Rough figures, taken from calculations and perturbed at random

crystal	symmetry	case	method	remark	result
tetragonal InGaAs₂	P4̄m2	gold hopping between interstitial positions, ordered zinc-blende, q=+1	approximate r2SCAN	-	migration barrier (within the (0 0 1) plane) 0.37 eV
GaSb	-	hafnium hopping between interstitial positions, q=+1, unpaired electrons: 3	approximate HSE06	If the spin changes on the way, to 1 unpaired electrons, the barrier in r2SCAN could be as low as 1.19 eV	migration barrier (in all three dimensions) 1.63 eV
GaP	-	beryllium hopping between interstitial positions, q=+2	approximate r2SCAN	-	migration barrier (in all three dimensions) 1.08 eV
Ir	-	copper–vacancy pair moving on the iridium sublattice	approximate r2SCAN	-	migration barrier (in all three dimensions) 2.59 eV
hexagonal WSe₂	P6₃/mmc	molybdenum hopping between interstitial positions, bulk 2H, q=+1, unpaired electrons: 5	approximate HSE06	-	migration barrier (within the (0 0 1) plane) 0.5 eV
GaN	-	iron–vacancy pair moving on the gallium sublattice, q=-3, unpaired electrons: 5	approximate r2SCAN	-	migration barrier (within the (0 0 1) plane) 2.17 eV
ZnSe	-	chromium hopping between interstitial positions, q=+1, unpaired electrons: 5	approximate HSE06	-	migration barrier (in all three dimensions) 0.58 eV
Ge	-	palladium hopping between interstitial positions, q=0	approximate r2SCAN	-	migration barrier (in all three dimensions) 0.37 eV
cubic Sc₂O₃	Ia3̄	hafnium–vacancy pair moving on the scandium sublattice, bixbyite, q=-2	approximate r2SCAN	-	migration barrier (in all three dimensions) 2.95 eV
tetragonal ZrSiO₄	I4₁/amd	tin hopping between interstitial positions, zircon-type, q=+4	approximate HSE06	In r2SCAN a form with the displaced host atom further from the guest, or the host further rearranged, lies up to 0.6 eV below the lowest compact form	migration barrier (along [0 0 1]) 0.66 eV
monoclinic Ga₂O₃	C2/m	manganese hopping between interstitial positions, β-phase, q=+3, unpaired electrons: 4	approximate HSE06	-	migration barrier (along [0 1 0]) 0.45 eV
SrTiO3	I4/mcm	F migration by the interstitial mechanism, tetragonal, charge -1	approximate r2SCAN	-	migration barrier (within the (1 1 0) plane) 0.64 eV